ML-estimated lattice component of the thermal conductivity [Sr5Al2P6] = 2.12 W m⁻¹ K⁻¹
The ML-estimated thermal conductivity k of magnesium iron sulfide (Mg4Fe2S13) at room temperature is 2.3 W/(m K).
Hi all, just a reminder that the ML-estimated volume per atom of potassium tin lead oxide (K2Sn4PbO12) (space group #125) is 14.9 Å³.
fwiw the ML-estimated energy gap of barium zirconium cobalt oxide (BaZr0.96Co0.04O3) is 3.18 eV
Parameter used for Sr2BAlO5 (space group Ima2) — ML-estimated thermal conductivity: 4.94 W/(m K)
Inset: LaTeF; ML-estimated work function Φ = 4.62 eV.
Summary
Sr2HgCl2O2
ML-estimated highest zone-center phonon frequency: 470 wavenumbers
ML-estimated atomic volume [strontium vanadium nickel oxide (SrV2NiO7)] = 12.77 Å³
Typical value at room temperature, ML-estimated shear modulus G of Ba15Sb13Si2: 17 GPa
the Li-Mn-Ni compound Li7Mn6Ni16 features an ML-estimated volume per atom of 11.84 Å³.
Assume the ML-estimated room-temperature thermal conductivity of lanthanum titanium aluminum sulfide (LaTi2Al3S10) is 0.68 W/(m K).
barium vanadium arsenide (BaV2As2) (room temperature) — ML-estimated electrical resistivity: 278 μΩ cm